# Properties predicted by machine learning for materials that may not exist

| Compound | Method | Remark | Electron barrier [eV] |
|---|---|---|---|
| orthorhombic ZrGe(001)/GaSe(0001) [P6$_{3}$/mmc] | ML-r²SCAN+rVV10 with HSE06 band edges | this method failed a lab check | 0.20 |
| hexagonal Zr(0001)/tetragonal CdSiAs$_{2}$(110) | ML-r²SCAN+rVV10 with HSE06 band edges | this method failed a lab check | 0.53 |
| hexagonal Cd(0001)/hexagonal BeO(10$\bar{1}$0) | ML-r²SCAN+rVV10 with HSE06 band edges | this method failed a lab check | 4.69 |
| hexagonal MgB$_{2}$(0001)/rhombohedral ScAlCO(01$\bar{1}$2) | ML-r²SCAN+rVV10 with HSE06 band edges | this method failed a lab check | 0.73 |